These calculated values have been blurred a little, so none is exact

When the nearest-neighbour configuration of interstitial H and the B-on-Si substitution in 3C-SiC (space group F-43m) is calculated with approximate HSE06, the neutral binding energy is 4.26 eV.
We ran approximate HSE06 on substitutional F on the O site next to one O atom in an interstitial position in o-HfO2 (space group Pca21) (remark: the host may rearrange around F_O–O_i(0)) and found that its binding energy for all-neutral constituents is 3.26 eV.
We ran approximate HSE06 on the nearest-neighbour configuration of a vacancy left by a missing N atom and substitutional Zn on the Ga site in alpha-GaN and found that its binding energy (positive if they attract) (Fermi level at mid-gap) is 1.23 eV.
We ran approximate HSE06 on one Mg atom in place of a host Al atom as a nearest neighbour of an extra H atom between lattice sites in theta-Al2O3 and found that its binding energy evaluated at mid-gap is 0.9 eV.
When C on O's site next to interstitial H in β-Ga2O3 is calculated with approximate HSE06 (remark: C_O–H_i(+5) may not be converged; the host may rearrange around C_O–H_i(+5)), the fixed-charge binding energy (q = +5) is -1.38 eV.
We ran approximate HSE06 on Sc on Zr's site next to interstitial F in monoclinic ZrO2 (remark: Sc_Zr–F_i can rearrange into a lower defect; F_i can rearrange into a lower defect) and found that its energy lowering upon pairing, Sc_Zr(-1) + F_i(-1) → Sc_Zr–F_i(-2) is -0.2 eV.
When the Ag_Zn-In_Zn pair in zincite (ZnO) is calculated with approximate HSE06, the complex binding energy for total charge +1 is 0.26 eV.
We ran approximate HSE06 on the nearest-neighbour configuration of a vacancy on the O sublattice and the Si monovacancy in sinoite (Si2N2O) (remark: the host may rearrange around v_Si(-2); v_Si can rearrange into a lower defect) and found that its complex binding energy for total charge -2 is 2.53 eV.
We ran approximate HSE06 on Zn substituting for Ga beside Zn in place of one Ga atom in InGaZnO4 (space group P2/m) (an ordered alloy) and found that its binding energy evaluated at the conduction band's bottom is -0.17 eV.
We ran approximate HSE06 on a single C atom replacing Si in the first coordination shell of the B-on-Si substitution in α-quartz SiO2 and found that its pair binding energy (B_Si(0) + C_Si(0) → B_Si–C_Si(0)) is 1.5 eV.